# A fitted model's guesses for known or invented materials (not simulated directly)

PdTiCl$_6$ in I2$_1$2$_1$2$_1$, #24 was studied in ML-HSE06, where its predicted band gap equals 2.57 eV. Within ML-HSE06, Na$_2$Ca$_3$(O$_2$)$_4$ in C2/m, #12 is found to have a predicted band gap of 4.70 eV. Within ML-HSE06, AuInIr in R-3m is found to have a predicted band gap of 0.00 eV. Within ML-HSE06, Sr$_3$Co$_3$O$_8$ in Cm, #8 is found to have a predicted band gap of 1.29 eV. Sr$_7$Ca$_4$W$_2$Re$_2$O$_{24}$ in I4$_1$/a, #88 was studied in ML-HSE06, where its predicted band gap equals 3.30 eV. CsKNaH$_3$ in P2$_1$/m, #11 was studied in ML-HSE06, where its predicted band gap equals 3.90 eV. C$_{26}$H$_{30}$N$_4$S$_4$ in P-1, #2 was studied in ML-HSE06, where its predicted band gap equals 2.73 eV. Y(OH)2I in P21/m was studied in ML-G0W0 with spin-orbit coupling, where its predicted band gap equals 4.72 eV. Within ML-HSE06, C$_{30}$H$_{30}$Gd$_2$N$_2$O$_{16}$ in P-1, #2 is found to have a predicted band gap of 4.39 eV. Na$_3$HfTaSi$_3$O$_{12}$ in Cc, #9 was studied in ML-HSE06, where its predicted band gap equals 5.71 eV. Zr$_4$C$_3$Cl$_2$ in P-3m1, #164 was studied in ML-HSE06, where its predicted band gap equals 0.00 eV. YCu$_3$O$_3$ in P4/nmm, #129 was studied in ML-HSE06, where its predicted band gap equals 1.30 eV. Within ML-HSE06, NiCoIr$_2$O$_6$ in Pmn2$_1$, #31 is found to have a predicted band gap of 0.10 eV. Zn$_6$Hg$_3$Sb$_4$Se$_8$ in C2/c, #15 was studied in ML-HSE06, where its predicted band gap equals 1.26 eV. NaGd4H3Cl8 in Pm was studied in ML-HSE06, where its predicted band gap equals 1.02 eV. Within ML-HSE06, NaInWF6 in P-31c is found to have a predicted band gap of 2.20 eV. NaK$_2$InCl$_4$ in P2/m, #10 was studied in ML-HSE06, where its predicted band gap equals 3.95 eV. Within ML-HSE06, LiThF$_5$ in P-1, #2 is found to have a predicted band gap of 9.31 eV. KGd3MgHfO8 in P-421m was studied in ML-HSE06, where its predicted band gap equals 4.99 eV. Within ML-HSE06, Li2PuCl6 in P42/mnm is found to have a predicted band gap of 2.57 eV. AgGe2AsS6 in P4bm was studied in ML-QSGW, where its predicted band gap equals 3.53 eV. CsAgPtF6 in P312 was studied in ML-HSE06, where its predicted band gap equals 4.42 eV. H20C17N3Cl7O4 in P-1 was studied in ML-HSE06, where its predicted band gap equals 3.91 eV. Within ML-HSE06, Cs2LiN3As in P213 is found to have a predicted band gap of 2.07 eV. Within ML-HSE06, ReB$_6$O$_{12}$ in P-1, #2 is found to have a predicted band gap of 2.06 eV. Zn2InNbN4 in Pmn21 was studied in ML-GW (G0W0@r2SCAN), where its predicted band gap equals 3.13 eV. Hg$_3$GeBiTe$_2$F$_{11}$ in P1, #1 was studied in ML-HSE06, where its predicted band gap equals 2.98 eV. Within ML-HSE06, BaMoO$_2$F$_4$ in P2/c, #13 is found to have a predicted band gap of 5.11 eV. Within ML-HSE06, Ca$_3$NiIn$_3$Pb$_2$ in P-62m, #189 is found to have a predicted band gap of 0.00 eV. AsBr₂Cl in #4 was studied in ML-HSE06, where its predicted band gap equals 3.90 eV. Within ML-PBE0, Cu$_2$ZrF$_7$ in Cmcm, #63 is found to have a predicted band gap of 0.27 eV. Within ML-HSE06, Mg$_6$Ga$_2$O$_9$ in R-3m, #166 is found to have a predicted band gap of 5.01 eV.